compound & symmetry & system & method & remark & result \\
\hline
Ba₃Al₅ & Cmcm & Al_Ba + Ba_Al antisite pair, charge: 0 & ML-r2SCAN & - & ΔE for site exchange of a nearby atom pair 2.36 eV \\
Al₀.₆₂₅Ga₀.₃₇₅As₀.₂₅Sb₀.₇₅/Mg₀.₃₁₂₅Hg₀.₆₈₇₅Se, strained to Zn₀.₁₈₇₅Cd₀.₈₁₂₅Se (001) & - & - & ML-HSE06+SOC & this method failed a lab check & valence band offset E_v(Al₀.₆₂₅Ga₀.₃₇₅As₀.₂₅Sb₀.₇₅) − E_v(Hg₀.₆₈₇₅Mg₀.₃₁₂₅Se) 0.80 eV \\
Cu₄B₆O₁₃ & I4̄3m & - & ML-r2SCAN, quasi-harmonic to first order & - & mean linear thermal expansion coefficient at room temperature from r2SCAN 3.6 10⁻⁶/K \\
InSiSbO₆ & P4₂nm & - & ML-r2SCAN & - & optical permittivity ε_opt 3.92 \\
Na2S(CN)4 & Imma & (211) surface & ML-r2SCAN & - & ionisation energy 6.06 eV \\
Be₃Os/a-HfO₂ interface & - & - & ML-r2SCAN & a learned potential made the glass; this method failed a lab check & effective work function 3.61 eV \\
Y₂(SeO₄)₃ (yttrium selenate) & R3̄c & (112̄0) face, from the bulk band edges & ML-r2SCAN & - & ionisation energy 8.79 eV \\
Fm-3m DyH2(110) on Pna21 BeSiN2(010) & - & - & ML-r2SCAN+rVV10 with HSE06 band edges & this method failed a lab check; 4f levels left out & Φ_Bn 2.91 eV \\
Ag alloyed with Y (T = 800 K) & - & - & ML-r2SCAN & - & intergranular segregation free energy -0.37 eV \\
Al₂GaAg₃Sn₃Te₈S₄ & Imma & - & ML-r2SCANh & - & predicted E_g 0.53 eV \\
SrSc₂S₄ & Pnma & Cl substitutional on S (Cl_S) & ML-HSE06 & further charges may be stable & charge-state transition level (+/0) referenced to the VBM 2.34 eV \\
amorphous SiO2/HfO2 with an oxide layer of 50% Nb and 50% Tc & - & - & ML-r2SCAN & a learned potential made the glass; this method failed a lab check; the HfO2 is largely crystalline & Vth change -0.240 V \\
Sr3GeO5 & I4/mcm & - & ML-r2SCAN & - & electron band mass 0.41 m_e \\
amorphous SiMgOx (Si:Mg = 73:27) & - & - & ML-r2SCAN & a learned potential made the glass & predicted gap with tail states 4.43 eV \\
YLuO₃/LaSc₀.₅Al₀.₅O₃, strained to Ba₀.₅Sr₀.₅TiO₃ (001) & - & - & an ML model of a dielectric-dependent hybrid+SOC & this method failed a lab check & valence band offset E_v(YLuO₃) − E_v(LaAl₀.₅Sc₀.₅O₃) 0.41 eV \\
SrMgCr(PO₄)₂ & P1̄ & - & ML-r2SCAN & - & low-frequency dielectric constant 9.3 \\
Ca2GaSnN3 & Cmc21 & - & ML-r2SCAN & - & E_form -0.73 eV atom⁻¹ \\
Li₂ZnSiTe₄ & C2 & temperature: 300 & ML-r2SCAN+rVV10 & - & isotropic average of the lattice thermal conductivity tensor at room temperature without isotopic disorder (phonon Boltzmann equation, r2SCAN meta-GGA) 3.7 W/m-K \\
ordered ZnTe₀.₇₅Se₀.₂₅ & P4̄3m & Al substitutional on Te (Al_Te) & an ML model of the study of a defect (r2SCAN+rVV10, against HSE06's band edges, with one trapped carrier's self-interaction removed) & further charges may be stable & formation energy of the defect with the Fermi level at mid-gap, under growth conditions that favour it 2.86 eV \\
K5CaNi6O12 & P1 & (001) surface, from the bulk band edges & ML-HSE06 & - & ionisation energy 4.01 eV \\
largely disordered LaMo/a-Al₂O₃ interface & - & - & ML-r2SCAN & a learned potential made the glass & unrelaxed W_sep 3.41 J/m² \\
UZn₂Pb₂O₇ & P1 & - & ML-r2SCAN & - & optical permittivity ε_opt 5.06 \\
Ag₂TaO₂(AsO₄) & P1̄ & - & ML-r2SCAN & - & electron band mass 0.48 m_e \\
CaNi3 & R-3m & (10-11) surface & ML-r2SCAN & - & workfunction 2.78 eV \\
NiAl(110)/BaO(001) interface & - & - & ML-r2SCAN+rVV10 with HSE06 band edges & - & Φ_Bn 0.83 eV \\
CuAl(101̄)/RbCl(100) & - & - & ML-r2SCAN+rVV10 & this method failed a lab check & W_sep 0.44 J/m² \\
ZnInPTe & R3m & - & ML-r2SCAN+rVV10 & - & electron band mass 0.091 m_e \\
Ca₂CoGe₂O₇ & Immm & - & ML-r2SCAN+U & - & electron band mass 0.42 m_e \\
CaLaYHfCON2 & P4/nmm & (001) surface & ML-r2SCAN & - & workfunction 1.84 eV \\
Nd₂RhTa₃ & P6/mmm & - & ML-r2SCAN & without LO-TO splitting & ω_max(Γ) 204 cm⁻¹ \\
NaLiSrTe₂ & Pnma & (100) face & ML-r2SCAN+rVV10 & - & specific surface energy 0.51 J/m² \\
H-terminated diamond(111)–Mo₂B interface & - & - & ML-r2SCAN & - & interfacial energy 2.07 J/m² \\